A fitted model's guesses for materials that may not exist (not calculations).

At the ML-r²SCAN+rVV10 level, Cs$_2$Ge$_2$Se$_5$ (#15) shows a valence-band separation E$_{v1}$ − E$_{v2}$ of 0.002 eV. At the ML-r²SCAN level, BaAgRu$_2$O$_8$ (#2) shows a net magnetic moment μ of 0.005 μB per atom. According to ML-r²SCAN with spin–orbit coupling, Sb$_2$Bi$_2$Se$_6$ (#7) has a spin-orbit-induced spin splitting in the conduction band of 124.9 meV. According to ML-r²SCAN, CaIn$_2$Pd$_5$Au$_3$ (#62) has a dip reflectance of 49.4 %. At the ML-r²SCAN+rVV10 level, the Re(0001)–CoSi$_2$(110) interface shows an interfacial distance of 2.06 Å. At the ML-r²SCAN+rVV10 with HSE06 band edges level, interstitial tellurium in ordered CdTe$_{0.75}$S$_{0.25}$ (#160) (at the chemical potential limit most favorable to the defect) (remark: further charges may be stable) shows a defect formation energy of the +2 charge state for E$_F$ at the valence band edge of 1.45 eV. According to ML-HSE06 with spin–orbit coupling, an In$_{0.25}$Al$_{0.3125}$Ga$_{0.4375}$N/In$_{0.25}$Al$_{0.6875}$Ga$_{0.0625}$N heterostructure, pseudomorphic on Al$_{0.1875}$Ga$_{0.8125}$N(10$\bar{1}$0) has an estimated band gap E$_g$ of In$_{0.25}$Al$_{0.3125}$Ga$_{0.4375}$N of 2.96 eV. At the ML-HSE level, LaI$_3$ (#63) shows an α$_e$ of 21.4 Å³ per formula unit. At the ML-r²SCAN level, Ti$_{14}$PtCu (#187) shows a reflectance at 450 nm of 54.2 %. According to ML-r²SCAN, Sc$_2$Cd$_2$Ag$_2$AuAl (#115) has a reflectance trough wavelength of 453 nm. At the ML-r²SCAN+U level, Ca$_3$FeTiO$_7$ (#107) shows a cell volume per atom of 11.8 Å3/atom. According to ML-r²SCAN+rVV10, Ir(001) on YVO4(100) (zircon structure) has an interfacial distance of 1.79 Å. At the ML-r²SCAN+rVV10 level, C$_{15}$H$_{24}$CrIr$_3$ (#146) shows an electron mass parallel to the c-axis of 5.7 m0. According to ML-r²SCAN, RbLaF$_4$ (100) (#62) has an estimated surface band gap of 6.66 eV. According to ML-r²SCAN, Y$_4$Co$_9$H$_8$Ir$_3$ (#166) has a spin polarization at the Fermi level of -35 %. According to ML-r²SCAN, Y3MnAlS7 (P63) has an elastic constant C$_{13}$ of 43 GPa.